Surrogate-model predictions

Calculations on hafnium(0001) [P63/mmc] grown on palladium ditelluride (0001) [P-3m1] with estimated r²SCAN+rVV10 yield a work of separation per unit area of 2.6 J/m^2.
Calculations on P63/mmc Lu(10-10) on P21/m ZrTe3(001) with estimated r²SCAN+rVV10 yield a work of separation per unit area of 2.2 J/m^2.
Calculations on vanadium nitride (100) [Fm-3m] grown on aluminum diboride (0001) [P6/mmm] with estimated r²SCAN+rVV10 yield a work of separation per unit area of 1.8 J/m^2.
Calculations on tungsten carbide (11-20) [P-6m2] grown on ScAl3N4(010) [Cm] [wurtzite (11-20)] with estimated r²SCAN+rVV10 (remark: this method failed a lab check: work of separation) yield a work of separation per unit area of 2.8 J/m^2.
With estimated r²SCAN+rVV10, we obtain for Pt3Ge2(001) [Pnma] grown on lithium peroxide (10-10) [P63/mmc] (remark: this method failed a lab check: work of separation) a work of separation per unit area of 1.1 J/m^2.
Calculations on CuAu3(111) [Pm-3m] grown on cobalt(111) [Fm-3m] with estimated r²SCAN+rVV10 yield a work of separation per unit area of 3.1 J/m^2.
Calculations on cadmium sulfide (10-10) [P63mc] grown on gallium nitride (10-10) [P63mc] with estimated r²SCAN+rVV10 yield a work of separation per unit area of 0.9 J/m^2.
With estimated r²SCAN+rVV10, we obtain for rhodium(110) [Fm-3m] grown on magnesium stannide (110) [Fm-3m] (remark: this method failed a lab check: work of separation) a work of separation per unit area of 3.7 J/m^2.
Calculations on Pnma NiGe(001) on R-3m RbErS2(0001) with estimated r²SCAN+rVV10 (remark: this method failed a lab check: work of separation) yield a work of separation per unit area of 0.3 J/m^2.
With estimated r²SCAN+rVV10, we obtain for cerium(001) in contact with magnesium diboride (10−11) (remark: this method has passed no lab check, and failed one on pairs that react) an interface separation energy of 2.7 J/m^2.
With estimated r²SCAN+rVV10, we obtain for HfW2(100) [Fd-3m] grown on Sr2ZnN2(001) [I4/mmm] (remark: this method failed a lab check: work of separation) a work of separation per unit area of 2.5 J/m^2.
With estimated r²SCAN+rVV10, we obtain for strontium(001) in contact with quartz-structured silica(0001) (remark: this method failed a lab check: a work of adhesion's change between two substrates) an interface separation energy of 0.3 J/m^2.
Calculations on copper(I) sulfide (100) [P43212] grown on Mg2NF(101) [I41/amd] with estimated r²SCAN+rVV10 yield a work of separation per unit area of 0.9 J/m^2.
With estimated r²SCAN+rVV10, we obtain for molybdenum monocarbide (10-10) [P-6m2] grown on TmNiSb(110) [F-43m] (remark: this method failed a lab check: work of separation) a work of separation per unit area of 3 J/m^2.
With estimated r²SCAN+rVV10, we obtain for nickel monosilicide (111) [Pnma] grown on zirconia(111) [Fm-3m] (remark: this method failed a lab check: work of separation) a work of separation per unit area of 1.5 J/m^2.
With estimated r²SCAN+rVV10, we obtain for actinium(100) [Fm-3m] grown on titanium aluminide (001) [P4/mmm] a work of separation per unit area of 2.3 J/m^2.
Calculations on PdCoO2(0001) [R-3m] grown on scandium diboride (0001) [P6/mmm] with estimated r²SCAN+rVV10 yield a work of separation per unit area of 6.9 J/m^2.
Calculations on SrMg(100) [Pm-3m] grown on indium arsenide (110) [F-43m] with estimated r²SCAN+rVV10 (remark: this method failed a lab check: work of separation) yield a work of separation per unit area of 1.5 J/m^2.
Calculations on titanium disilicide (111) [Fddd] grown on magnesium orthosilicate (100) [Pnma] with estimated r²SCAN+rVV10 (remark: this method failed a lab check: work of separation) yield a work of separation per unit area of 0.8 J/m^2.
Calculations on potassium phosphide (10-10) [P63/mmc] grown on strontium indate (100) [Pnma] with estimated r²SCAN+rVV10 yield a work of separation per unit area of 1.4 J/m^2.
Calculations on P-6m2 NbN(10-10) on Fm-3m Au(111) with estimated r²SCAN+rVV10 yield a work of separation per unit area of 1.4 J/m^2.
Calculations on HgIn(11-20) [R-3m] grown on aluminum niobate (001) [C2/m] with estimated r²SCAN+rVV10 (remark: this method failed a lab check: work of separation) yield a work of separation per unit area of 0.4 J/m^2.
Calculations on cerium(111) in contact with quartz-structured silica(0001) with estimated r²SCAN+rVV10 (remark: this method failed a lab check: a work of adhesion's change between two substrates) yield an interface separation energy of 0.4 J/m^2.
Calculations on nickel monoaluminide (110) [Pm-3m] grown on AuZn(100) [Pm-3m] with estimated r²SCAN+rVV10 yield a work of separation per unit area of 2.7 J/m^2.